Rough figures, taken from calculations and perturbed at random.

In this work, the conduction band offset of WSi2N4 with respect to Mo0.75W0.25Te2 for 1L-WSi2N4/1L-MoxW1−xTe2 (x = 0.75) at the approximate r²SCAN+rVV10 with HSE06 band edges level is about 0.76 eV.
The approximate r²SCAN+rVV10 with HSE06 band edges data give the conduction band offset of WSTe with respect to PtSSe for 1L-WSTe/1L-PtSSe as about 1.0 eV.
Within the approximate r²SCAN+rVV10 with HSE06 band edges approximation, the conduction band offset of HgI2 with respect to GaS for 1L-HgI2/1L-GaS takes the value -0.02 eV.
The approximate r²SCAN+rVV10 with HSE06 band edges prediction for the conduction band offset of SnSe2 with respect to PtTeS of 1L-SnSe2/1L-PtTeS is -0.14 eV.
When LaOBr on ZrSe3 is treated with approximate r²SCAN+rVV10 with HSE06 band edges, the conduction band offset of LaOBr with respect to ZrSe3 is 1.79 eV.
Note on 1L-MoSeTe/1L-HfS2 (remark: unreliable, as it has next to no gap): conduction band offset of MoSeTe with respect to HfS2 with approximate r²SCAN+rVV10 with HSE06 band edges is about 1.1 eV.
